Rough figures, taken from calculations and perturbed at random

## monoclinic ZrO2, Sc_Zr-H_i pair
approximate HSE06 results
binding energy, neutral complex from neutral partners: 4.5 eV

## diamond cubic Si, complex of Te occupying one Si site and Au on the Si sublattice at nearest-neighbour separation
approximate HSE06 results
transition level above valence band (0/-1): 0.52 eV